Approximate values: calculated results with some random noise added.

The approximate r²SCAN prediction for the metastable (1+/0) CTL above the VBM of the (S_O + Fe_Ga) complex in monoclinic Ga2O3 is about 1.3 eV.
What does approximate HSE06 give for the metastable (3+/2+) CTL above the VBM of N on O's site next to a vacancy of O in MgO (Fm-3m)? 0.09 eV.
At the approximate r²SCAN level, the metastable (2-/3-) CTL above the VBM for the (Ba_Hf + Ba_Hf) complex in monoclinic HfO2 (remark: Ba_Hf–Ba_Hf(-2) has rearranged away from the named sites) is 0.9 eV.
Result for the (Cl_i + Sb_Si) complex in Si-I (remark: Sb_Si–Cl_i(+2) is lower with its parts further apart), approximate HSE06 level, metastable (2+/1+) CTL above the VBM: about 0.73 eV.
The approximate r²SCAN result for the metastable (3+/2+) CTL above the VBM of C on O's site next to interstitial H in monoclinic ZrO2 (P21/c) is 1.5 eV.
Approximate HSE06 predicts the metastable (1+/0) CTL above the VBM for N on O's site next to Nb on Zr's site in monoclinic ZrO2 (P21/c) to be about 1.36 eV.
Note on Li on Zn's site next to N on O's site in wurtzite ZnO (P63mc) (remark: the host may rearrange around Li_Zn–N_O(+4)): metastable (4+/3+) CTL above the VBM with approximate HSE06 is about 0.14 eV.
For the (V_In + Sn_In) complex in monoclinic GaInO4Zn (P2/m, modeled as an ordered alloy), we find the approximate HSE06 metastable (0/1-) CTL above the VBM to be about 0.89 eV.
Based on approximate r²SCAN, the metastable (2+/1+) CTL above the VBM for the (Ga_As + Cu_Ga) complex in zinc-blende AsGa (remark: Cu_Ga–Ga_As(+2) can rearrange into a lower defect; Cu_Ga–Ga_As can rearrange into a lower defect) is estimated at about 0.4 eV.
In the case of the (N_i + F_O) complex in monoclinic HfO2 (P21/c) (remark: F_O–N_i can rearrange into a lower defect), the metastable (2+/1+) CTL above the VBM from approximate r²SCAN is about 1.81 eV.
Next is the (Y_Al + C_O) complex in α-Al2O3 (R-3c) (remark: C_O–Y_Al(+6) may not be converged; the host may rearrange around C_O–Y_Al(+6)), where approximate r²SCAN puts the metastable (6+/5+) CTL above the VBM at about 0.71 eV.
The metastable (2+/1+) CTL above the VBM obtained with approximate r²SCAN for the (P_Si + O_N) complex in β-N4Si3 is 1.12 eV.
Note on the (P_Si + P_Si) complex in tetragonal O4SiZr (I41/amd): metastable (1+/0) CTL above the VBM with approximate r²SCAN is 4.6 eV.
For a system consisting of the (H_i + V_O) complex in sinoite (N2OSi2) (remark: v_O–H_i(+3) is lower with its parts further apart), the approximate r²SCAN metastable (3+/2+) CTL above the VBM is about -0.2 eV.
Modelling the (Sc_Hf + N_O) complex in monoclinic HfO2 (P21/c) with approximate HSE06, one finds that the metastable (0/1-) CTL above the VBM is 2.08 eV.
